A fitted model's guesses for possibly hypothetical materials:

Compound; Space group; Case; Theory; Remark; Result
β-(Al0.375Ga0.625)2O3/β-Al0.5In0.25Ga1.25O3 heterojunction, strained to β-Al0.5Ga1.5O3 (−201); -; -; an ML model of a dielectric-dependent hybrid with spin–orbit coupling; this method failed a lab check; CBO (β-Al0.5In0.25Ga1.25O3 relative to β-Al0.75Ga1.25O3) -0.35 eV
CaAlPO; Pmc21; at T = 300 K; ML-r2SCAN; -; lattice contribution to thermal conductivity in the isotopically pure limit 7.9 W/mK
Cu2Zr3O8; C2/m; -; ML-PBEsol+U; -; high-frequency dielectric constant 5.25
melt-quenched amorphous Ga33S67; -; -; ML-r2SCAN+D3; a learned potential made the glass; ΔE_f -0.54 eV/atom
Na2MgSn2Se6; C2/m; -; ML-r2SCAN; -; CBM effective mass 0.56 m_0
bct indium; -; dilute solid solution of chromium; ML-r2SCAN; -; solution energy E_sol (elemental solute reference) 0.83 eV
melt-quenched amorphous Hf0.52Sr0.39Y0.09O0.626N0.626; -; -; ML-r2SCAN with HSE06's shift; "a learned potential made the glass; this method failed a lab check"; predicted Tauc gap 3.13 eV
crystalline Re3Pb–a-Al2O3 interface, with 7 interfacial O atoms per nm²; -; -; ML-r2SCAN; "a learned potential made the glass; this method failed a lab check"; effective work function 5.27 eV
Zn0.9375Cd0.0625S0.125Te0.875/Al0.125Ga0.875As0.1875Sb0.8125 heterojunction, strained to Ge (110); -; -; ML-HSE06 with spin–orbit coupling; this method failed a lab check; CBO (Al0.125Ga0.875As0.1875Sb0.8125 relative to Zn0.9375Cd0.0625S0.125Te0.875) -0.29 eV
Ag2MgGeO4; I-4; Ni on Ge's site; ML-HSE06; further charges may be stable; trap level E_t − E_v (0/1+) 0.09 eV
LaGaSe2; Pm; -; ML-r2SCAN; -; bulk modulus K 62 GPa
HgMgS (56.25% Hg)/AlP heterojunction, strained to InP (001); -; -; ML-HSE06 with spin–orbit coupling; this method failed a lab check; CBO (AlP relative to Hg0.5625Mg0.4375S) 0.50 eV
amorphous SiO2/HfO2 stack with an oxide layer whose cations are 50% lutetium and 50% ytterbium; -; -; ML-r2SCAN; "a learned potential made the glass; this method failed a lab check; the HfO2 is largely crystalline"; change in threshold voltage -0.262 V
In0.4375Ga0.5625As0.8125P0.1875/InAlP (25% In) heterojunction, strained to AlAs0.5P0.5 (110); -; -; ML-HSE06 with spin–orbit coupling; this method failed a lab check; CBO (In0.25Al0.75P relative to In0.4375Ga0.5625As0.8125P0.1875) 0.11 eV
TiAl(101) on Pd-ended PdCoO2(0001) (delafossite structure); -; -; ML-r2SCAN+rVV10; this method failed a lab check; interfacial cleavage energy 5.83 J m⁻²
Gd6WO12; R-3; -; ML-PBEsol+U; without LO-TO splitting; ω_max(Γ) 776 cm-1
ScAuZn; P-62m; -; ML-r2SCAN; -; bare plasma frequency ω_pl 4.05 eV
amorphous Ge34Te52Se14; -; -; ML-r2SCAN with HSE06's shift; "a learned potential made the glass; this method failed a lab check"; predicted Tauc gap 0.60 eV
Al (aluminum); -; dilute solid solution of chromium; ML-r2SCAN; -; solution energy E_sol (elemental solute reference) -0.38 eV
ZrRu2; Fd-3m; -; ML-r2SCAN; -; bare plasma frequency ω_pl 3.38 eV
Ba6Sn3Te8Se4; I-4; -; ML-HSE06; -; predicted band gap 1.80 eV
Y2Hg3O6; C2/m; -; ML-r2SCAN; -; valence-band hole effective mass 1.90 m_0
Gd3InN; Pm-3m; -; ML-r2SCAN; -; heat of formation -1.08 eV/atom
monoclinic BaTi2O5(10-1)/rhombohedral NaScO2(10-14) interface; -; -; ML-r2SCAN+rVV10; this method failed a lab check; work of separation (WoS) 1.36 J m⁻²
K2Ga2P2O; P-1; -; ML-r2SCAN; -; valence-band hole effective mass 1.22 m_0
Y4CoAl; F-43m; -; ML-r2SCAN; -; bare plasma frequency ω_pl 1.12 eV
BaSr2CoO5; P-3; -; ML-HSE06; -; high-frequency dielectric constant 4.12
HoNbO3; Ima2; Ti on Nb's site; ML-r2SCAN with HSE06 band edges; "further charges may be stable; 4f levels left out"; trap level E_t − E_v (1-/0) 0.57 eV
Cs2InICl5; P4/mmm; -; ML-HSEsol; -; predicted band gap 1.74 eV
Ag2MgSiTe3S; Cm; Li substitutional on Mg; ML-HSE06; further charges may be stable; trap level E_t − E_v (1-/0) 0.06 eV
melt-quenched amorphous Si0.49Ca0.22Ti0.2B0.09O1.096N0.426; -; -; ML-r2SCAN+rVV10; a learned potential made the glass; dens. 2.91 g/cm3
fcc Cu(100)/rhombohedral CaPtF6(12-32) interface; -; -; ML-r2SCAN+rVV10; this method failed a lab check; work of separation (WoS) 1.09 J m⁻²